Neural-network predictions for known or invented materials:

1. Ra<sub>4</sub>PtSe<sub>6</sub> (space group Pm, monoclinic): ML-r²SCAN shifted to the HSE06 gap limiting efficiency of a 0.5-micrometre-thick solar cell based on the direct absorption spectrum 27.5 %
2. Rb<sub>5</sub>SnO<sub>4</sub>(OH) (space group C2/m, monoclinic): ML-r²SCAN shifted to the HSE06 gap limiting efficiency of a 0.5-micrometre-thick solar cell based on the direct absorption spectrum 0.1 %